Estimates for ideal, clean interfaces

ML-predicted r2SCAN+rVV10 gives TaGe2(10-10) grown on ScPd3(111) an ideal work of separation (W_sep) of 3.11 J m⁻².
ML-predicted r2SCAN+rVV10 gives Au(100) grown on OsP2(101) (remark: this method failed a lab check: work of separation) an ideal work of separation (W_sep) of 2.29 J m⁻².
ML-predicted r2SCAN+rVV10 predicts that ScS(100) grown on HfSiS(001) has an ideal work of separation (W_sep) of 1.27 J m⁻².
ML-predicted r2SCAN+rVV10 gives Pd2B(101) grown on TbHg(110) an ideal work of separation (W_sep) of 2.95 J m⁻².